Learned estimates of DFT results for real and hypothetical materials (not calculations):

CaB3O5(OH) (Pna21) by ML-DFT-HSE06 → ion-clamped dielectric constant 2.6
TmLuO2(O2) (P21/m) by ML-HSE06, on the structure from r2SCAN+rVV10 → HSE06 electronic dielectric constant 3.7
Ba6Nb2O11 (P2/c) by ML-DFT-r2SCAN → ion-clamped dielectric constant (r²SCAN) 4.1
Sr4MgTaIn2O10 (P-1) by ML-DFT-r2SCAN → ion-clamped dielectric constant (r²SCAN) 4.4
Cu3NbTeSe3 (R3m) by ML-DFT-HSE06 → ion-clamped dielectric constant 6.8
La3NbO4Se2F2 (Pnma) by ML-DFT-HSE06 → ion-clamped dielectric constant 5.1
ZnAlON (Pmc21) by ML-r2SCANh → ion-clamped dielectric constant 4.0
LaCuMo6Se4S2O2 (R3m) by ML-DFT-r2SCAN → ion-clamped dielectric constant (r²SCAN) 14
Be2NiSnSeS4 (P3) by ML-DFT-r2SCAN → ion-clamped dielectric constant (r²SCAN) 7.3
AgZn2AlTe4 (I-42m) by ML-DFT-r2SCAN → ion-clamped dielectric constant 7.8
CrIn2Sn2BiBr12 (P21/c) by ML-DFT-r2SCAN → ion-clamped dielectric constant (r²SCAN) 5.4
YAlSiO5 (P21/c) by ML-DFT-r2SCAN → ion-clamped dielectric constant (r²SCAN) 3.1
TaMnV3O11 (P41) by ML-DFT-HSE06 → ion-clamped dielectric constant 4.1
BiAlSe3 (R3m) by ML-DFT-r2SCAN → ion-clamped dielectric constant (r²SCAN) 10
Cs2Hf3UPaTiS14 (C2/c) by ML-r2SCAN and r2SCAN+rVV10 → ion-clamped dielectric constant 5.5
dimagnesium silicate (Mg2SiO4) (P21/c) by ML-DFT-r2SCAN → ion-clamped dielectric constant 2.7